Estimated by a model fitted to DFT

compound; symmetry; system; functional; migration barrier [eV]
silicon carbide (SiC); P63mc; vacancy-assisted diffusion of substitutional Nb on Si sites, 4H, q=-2; ML-HSE06; 3.54